Surrogate-model predictions (not simulated directly)

* BiCu$_{3}$Co$_{4}$O$_{12}$ (space group Im-3): ML-r2SCAN+U, with HSE06's ε∞ static dielectric constant ε$_{0}$ 18.7